Surrogate-model predictions

film of Pt(001) on B-terminated W2B(001) | ML-r2SCAN+rVV10 (remark: this method has passed no lab check, and failed one on pairs that react) | work of separation (WoS) 4.9 J/m2